Q: What does ML-DFT-r2SCAN give for TiAuZn4 [#191]?
A: The mean interband ε2 from 800 to 2500 nm is 30.

Task: estimate the ML-DFT-r2SCAN result for La5Fe3Ga2 [I213].
Answer: mean interband ε2 from 800 to 2500 nm 43

Q: What does ML-DFT-r2SCAN give for DyB4Sb3Ru2W [#5]?
A: The mean interband ε2 from 800 to 2500 nm is 18.

Q: What does ML-DFT-r2SCAN give for BaSr2Ir9 [#166]?
A: The mean interband ε2 from 800 to 2500 nm is 56.

Q: What does ML-DFT-r2SCAN give for Fe9Co2 [C2/m]?
A: The mean interband ε2 from 800 to 2500 nm is 25.

Task: estimate the ML-DFT-r2SCAN result for BaRh3GaC [#63].
Answer: mean interband ε2 from 800 to 2500 nm 27

Q: What does ML-DFT-r2SCAN give for ScMg2Ag3 [#123]?
A: The mean interband ε2 from 800 to 2500 nm is 30.

Q: What does ML-DFT-r2SCAN give for MgGa6Pd2F6 [#12]?
A: The mean interband ε2 from 800 to 2500 nm is 12.

Task: estimate the ML-DFT-r2SCAN result for Ir2Au4Be3 [I4/mmm].
Answer: mean interband ε2 from 800 to 2500 nm 36

Task: estimate the ML-DFT-r2SCAN result for Ho2Ni12N7 [#174].
Answer: mean interband ε2 from 800 to 2500 nm 33

Task: estimate the ML-DFT-r2SCAN result for LaNiAgZn [#160].
Answer: mean interband ε2 from 800 to 2500 nm 34

Q: What does ML-DFT-r2SCAN give for Nb6WTe [#38]?
A: The mean interband ε2 from 800 to 2500 nm is 55.

Task: estimate the ML-DFT-r2SCAN result for Sc4Au2In5 [#10].
Answer: mean interband ε2 from 800 to 2500 nm 39

Q: What does ML-DFT-r2SCAN give for ordered La3Y3Sn1.5Ge1.5P2C [#12]?
A: The mean interband ε2 from 800 to 2500 nm is 15.

Q: What does ML-DFT-r2SCAN give for ReSiTcOsF [P4/mmm]?
A: The mean interband ε2 from 800 to 2500 nm is 14.

Task: estimate the ML-DFT-r2SCAN result for NbRhTa2 [P4/mmm].
Answer: mean interband ε2 from 800 to 2500 nm 53

Q: What does ML-DFT-r2SCAN give for LaIr4Hf6 [#121]?
A: The mean interband ε2 from 800 to 2500 nm is 37.

Task: estimate the ML-DFT-r2SCAN result for ordered HfCr4Si0.5Ge1.5Rh [#111].
Answer: mean interband ε2 from 800 to 2500 nm 35

Task: estimate the ML-DFT-r2SCAN result for Sc6AlAs2Se3 [C2/m].
Answer: mean interband ε2 from 800 to 2500 nm 18

Task: estimate the ML-DFT-r2SCAN result for Nb3GaC [#63].
Answer: mean interband ε2 from 800 to 2500 nm 36

Q: What does ML-DFT-r2SCAN give for Th2Al4IrGe3 [#115]?
A: The mean interband ε2 from 800 to 2500 nm is 44.

Q: What does ML-DFT-r2SCAN give for LaIn2Sn [#123]?
A: The mean interband ε2 from 800 to 2500 nm is 41.

Q: What does ML-DFT-r2SCAN give for SrMg2Cu9 [#166]?
A: The mean interband ε2 from 800 to 2500 nm is 50.

Task: estimate the ML-DFT-r2SCAN result for Ba2Co3RuC4 [#6].
Answer: mean interband ε2 from 800 to 2500 nm 20

Q: What does ML-DFT-r2SCAN give for YCuIn3 [#62]?
A: The mean interband ε2 from 800 to 2500 nm is 44.

Task: estimate the ML-DFT-r2SCAN result for Co14NiSb [P-6m2].
Answer: mean interband ε2 from 800 to 2500 nm 56

Task: estimate the ML-DFT-r2SCAN result for HfZnSn2 [#129].
Answer: mean interband ε2 from 800 to 2500 nm 33

Q: What does ML-DFT-r2SCAN give for Hf2Mg4In3Cu3 [#111]?
A: The mean interband ε2 from 800 to 2500 nm is 38.

Task: estimate the ML-DFT-r2SCAN result for La2Au3Ge4 [#64].
Answer: mean interband ε2 from 800 to 2500 nm 40

Q: What does ML-DFT-r2SCAN give for Y3VZnNi3Pb [Pm]?
A: The mean interband ε2 from 800 to 2500 nm is 36.

Task: estimate the ML-DFT-r2SCAN result for Mn7Rh [#229].
Answer: mean interband ε2 from 800 to 2500 nm 25

Task: estimate the ML-DFT-r2SCAN result for La2Ru3PdSn2 [#156].
Answer: mean interband ε2 from 800 to 2500 nm 34